Note: every value here is a machine-learned estimate of the named method's result; none was calculated or measured. Some random noise has been added.

For the interface between W(110) and rock salt-type HfN(110) containing a sheet density of 8.1e14 C atoms per cm² (remark: this method has passed no lab check, and failed one on pairs that react), the relaxed work of separation expected from estimated r2SCAN+rVV10 is about 4.37 J/m².
For interstitial N at the buried interface of RhSi (FeSi type)-covered Ge(001) (remark: an idealized interface), we find the estimated r2SCAN segregation energy to be -2.28 eV.
With estimated r2SCAN, the segregation energy for one Sb atom in place of a host Si atom at the interface that Si(001) forms with Y5Ge3 (Mn5Si3 type) (remark: an idealized interface) is -0.5 eV.
Here the complex binding energy (sum of the two neutral formation energies minus that of the neutral pair) for Cu at a site normally held by Mo directly beside the Co adatom in monolayer MoS2 is given by estimated HSE06 as 3.60 eV.
If estimated HSE06 is used for vanadium on a host lattice site next to a single Pt interstitial in germanium, the resulting pair dissociation energy (energy needed to split the neutral pair into isolated neutral defects) is about 1.7 eV.
[estimated r2SCAN] The solute segregation energy (energy with the dopant at its preferred interface site less that with it in the semiconductor) for the Ni_i defect placed at the Ir (fcc)-on-Si(001) interface (remark: an idealized interface) is about -2.1 eV.
According to estimated HSE06, the cluster binding energy (isolated neutral vacancy and dopants minus the neutral cluster) for the vacancy-dopant cluster SeBi3V in germanium equals about 7.3 eV.
